Within ML-r2SCAN+rVV10, orthorhombic NaSb2Zn (space group Pmmn, orthorhombic) is found to have a resistivity scaling figure of merit ρλ for the best axis of 14.9 ×10⁻¹⁶ Ω m².
Within ML-r²SCAN, hexagonal Hf3Sn3Y2 (space group P6_3/mcm, hexagonal) is found to have a resistivity scaling figure of merit ρλ for the best axis of 21.1 ×10⁻¹⁶ Ω m².
monoclinic CaGaHf4 (space group Pm, monoclinic) was studied in ML-r²SCAN, where its resistivity scaling figure of merit ρλ for the best axis equals 17.0 ×10⁻¹⁶ Ω m².
tetragonal GeNi3Rh4 (space group I4/mmm, tetragonal) was studied in ML-r²SCAN, where its resistivity scaling figure of merit ρλ for the best axis equals 10.6 ×10⁻¹⁶ Ω m².
Within ML-r2SCAN+rVV10, tetragonal CaMnSb2 (space group P4/nmm, tetragonal) is found to have a resistivity scaling figure of merit ρλ for the best axis of 24.0 ×10⁻¹⁶ Ω m².
Within ML-r²SCAN, hexagonal Co2La (space group P6_3/mmc, hexagonal) is found to have a resistivity scaling figure of merit ρλ for the best axis of 21.4 ×10⁻¹⁶ Ω m².
orthorhombic CaFe4Sn6 (space group Fmm2, orthorhombic) was studied in ML-r²SCAN, where its resistivity scaling figure of merit ρλ for the best axis equals 25.7 ×10⁻¹⁶ Ω m².
Within ML-r²SCAN, monoclinic Mn2NiPd16RhZn4 (space group C2/m, monoclinic) is found to have a resistivity scaling figure of merit ρλ for the best axis of 14.7 ×10⁻¹⁶ Ω m².